Estimated by a model fitted to DFT

ML-HSE06 run on alpha-quartz silica (P3221), complex formed by tellurium substituting for oxygen and boron substituting for silicon finished: pairing energy (energy cost of separating the pair) for B_Si (q = +1) + Te_O (q = +2) ⇌ (B_Si–Te_O) (q = +3) = 4.02 eV
ML-HSE06 run on 4H-silicon carbide, complex formed by gallium substituting for silicon and silver substituting for silicon finished: pairing energy (energy cost of separating the pair) for Ag_Si (q = -3) + Ga_Si (q = -1) ⇌ (Ag_Si–Ga_Si) (q = -4) = -1.37 eV
ML-HSE06 run on o-hafnium oxide (Pca21), complex formed by tungsten substituting for hafnium and lutetium substituting for hafnium finished: pairing energy (energy cost of separating the pair) for Fermi level at the host's own trapped hole's level = 0.06 eV
ML-HSE06 run on zinc-blende gallium arsenide, complex formed by tungsten substituting for gallium and silicon substituting for arsenic (remark: shallow levels aren't counted) finished: (2+/+) double donor level above the valence band = 0.52 eV
ML-estimated HSE06 run on corundum (alumina), complex formed by interstitial lithium and yttrium substituting for aluminum finished: pairing energy (energy cost of separating the pair) for Fermi level at the valence band maximum = -0.28 eV
ML-estimated HSE06 run on baddeleyite (zirconia), complex formed by selenium substituting for oxygen and phosphorus substituting for zirconium finished: pairing energy (energy cost of separating the pair) for P_Zr (q = -3) + Se_O (q = 0) ⇌ (P_Zr–Se_O) (q = -3) = 1.32 eV
ML-estimated HSE06 run on monoclinic gallium oxide, complex formed by molybdenum substituting for gallium and arsenic substituting for gallium (remark: shallow levels aren't counted) finished: (2+/+) double donor level above the valence band = 2.58 eV
ML-estimated r2SCAN run on TaN (P-6m2), Te migration by the vacancy mechanism, WC-type, on N's site, paired with a vacancy of N finished: migration barrier = 5.49 eV
ML-predicted HSE06 run on rutile germanium dioxide, complex formed by sulfur substituting for oxygen and arsenic substituting for germanium (remark: shallow levels aren't counted) finished: (3+/+) transition level below the conduction band = 3.3 eV
estimated HSE06 run on w-aluminum nitride, complex formed by molybdenum substituting for aluminum and barium substituting for aluminum finished: pairing energy (energy cost of separating the pair) for Ba_Al (q = -1) + Mo_Al (q = -1) ⇌ (Ba_Al–Mo_Al) (q = -2) = -0.12 eV
ML-predicted HSE06 run on wurtzite gallium nitride (P63mc), complex formed by zinc substituting for gallium and cadmium substituting for gallium finished: pairing energy (energy cost of separating the pair) for Cd_Ga (q = +1) + Zn_Ga (q = 0) ⇌ (Cd_Ga–Zn_Ga) (q = +1) = 0.43 eV
surrogate HSE06 run on diamond cubic silicon, complex formed by a gold substitutional and an aluminum substitutional finished: pairing energy (energy cost of separating the pair) for Al_Si (q = -1) + Au_Si (q = +1) ⇌ (Al_Si–Au_Si) (q = 0) = 1.14 eV
surrogate HSE06 run on h-boron nitride (P63/mmc), complex formed by scandium substituting for boron and arsenic substituting for boron finished: pairing energy (energy cost of separating the pair) for Fermi level in the middle of the gap = 0.42 eV
surrogate HSE06 run on zinc-blende indium phosphide (F-43m), complex formed by interstitial potassium and fluorine substituting for phosphorus (remark: shallow levels aren't counted) finished: (3+/+) transition level above the valence band = 0.53 eV
ML-HSE06 run on β-silicon nitride, complex formed by zirconium substituting for silicon and aluminum substituting for silicon (remark: shallow levels aren't counted) finished: (2-/3-) triple acceptor level above the valence band = 5.49 eV
ML-HSE06 run on 2H-WSe2 (P63/mmc), interstitial K next to interstitial N (remark: shallow levels aren't counted) finished: (2+/+) double donor level above the valence band = 0.3 eV